Neural-network predictions for real and hypothetical materials (not calculations):

## Mn2H9C12OF in P-3m1
ML-r2SCAN+rVV10 results
effective mass of electrons: 1.23 m_e